| Crystal | Symmetry | Method | Fraction of incident sunlight absorbed by an opaque specimen [%] |
|---|---|---|---|
| monoclinic Tm3Th4Ta5Mo6 | No. 9 | ML-r2SCAN meta-GGA | 37.1 |